formula  space group  system  method  remark  result
Dy2GeO5(001)  C2/c, no. 15  -  ML-r²SCAN  -  surface energy per unit area 1.19 J/m^2
gold nickel telluride (AuNiTe5)  Cmcm, no. 63  Au–Ni antisite pair, charge: 0  ML-r2SCAN+rVV10  -  formation energy of a pair of neighbouring anti-site defects 0.59 eV
Ba4InReO8  Cmmm  -  ML-r²SCAN  -  mh 5.7 m_0
film of Hf3Si2 on SiGe(110)  -  -  ML-r2SCAN with HSE06 band edges  this method failed a lab check  Ec − EF at the interface 0.55 eV
C6Ag4P4N2Cl8  P2_1/m, no. 11  -  ML-DD-r2SCANH  -  predicted band gap 2.91 eV
intermetallic LaCuZnIn(331)  F-43m, no. 216  -  ML-r²SCAN  -  electron work function 3.36 eV
ZrRb2SeS2  Cmcm, no. 63  -  ML-r2SCAN+rVV10  -  conduction-band effective mass 0.75 m_0
calcium zinc cadmium oxide (Ca8ZnCd7O16)  R-3m, no. 166  -  ML-HSE06  -  predicted band gap 3.36 eV
amorphous Si0.7Hf0.3O2 on monolayer MoSe2  -  -  ML-r2SCAN with hybrid band edges  a learned potential made the glass; this method failed a lab check  CBO (barrier for electrons) 2.34 eV
praseodymium iron germanide (PrFeGe2)  Cmcm, no. 63  -  ML-r2SCAN+rVV10  -  modulus of rigidity (G) 51 GPa
SnNi2Si6  P-3m1  (0001) surface  an ML model of the study of adsorption in HSE06+D4 (starting from r2SCAN's structures)  -  ΔE_ads(OH) at the HSE06-D4 level -0.11 eV
Sc4ZrIn  Pmmm  -  ML-r²SCAN  -  predicted band gap 0.00 eV
glassy Si0.38P0.36Ti0.26O2.18  -  -  ML-r2SCAN with HSE06's shift  a learned potential made the glass; this method failed a lab check  predicted Eg (Tauc) 4.43 eV
InP/In0.1875Ga0.8125As on AlP0.375Sb0.625(110)  -  -  ML-HSE06 with spin–orbit coupling  this method failed a lab check  barrier height for holes going from InP to In0.1875Ga0.8125As -0.53 eV
Ti2PdZn3  Fmmm  -  ML-r²SCAN  -  bulk modulus K 127 GPa
GaLaOSe2  Pca2_1, no. 29  at a temperature of 300 K  ML-r²SCAN  -  isotopically pure lattice thermal conductivity 4.0 W/mK